non-crystalline B₀.₆₇W₀.₂Al₀.₁₃O₀.₇₂N₀.₇₂ was studied in ML-r²SCAN with HSE06's shift (remark: a learned potential made the glass; this method failed a lab check), where its predicted band gap energy by the Tauc method equals 3.62 eV.

A neutral Cu monovacancy (V_{Cu}) in tetragonal CuZn₂GaSe₄ [I4̄2m] (Cu-rich) was studied in ML-r2SCAN meta-GGA, where its ΔEf equals 0.47 eV.

Within ML-r2SCAN meta-GGA, Ca3SiO5 [P63mc] (at 300 K) is found to have a lattice thermal conductivity without isotope scattering of 3.6 W/(m·K).

H vacancy in NaLiNH [Pnma] was studied in ML-DD-RSH-CAM (remark: further charges may be stable), where its E(+/0) - E_VBM equals 1.64 eV.

Within ML-HSE06 + SOC, the junction between CdTe and InₓAl₁₋ₓSb (x = 0.0625) on a (110) In₀.₃₇₅Al₀.₆₂₅Sb substrate (remark: this method failed a lab check) is found to have an electron barrier from the first layer into the second layer of 0.47 eV.

La3AlS6 [Cmc21] was studied in ML-r²SCANh, where its high-frequency dielectric constant equals 5.26.

Within ML-r2SCAN meta-GGA, tetragonal Mg₇Si₈BAs₁₅ [P4̄2c] (at 300 K) is found to have a lattice thermal conductivity without isotope scattering of 12.5 W/(m·K).

the junction between PbHfₓSn₁₋ₓO₃ (x = 0.25) and BaₓSr₁₋ₓZrO₃ (x = 0.5) on a (001) BaSnO₃ substrate was studied in an ML model of a dielectric-dependent hybrid + SOC (remark: this method failed a lab check), where its electron barrier from the first layer into the second layer equals 1.16 eV.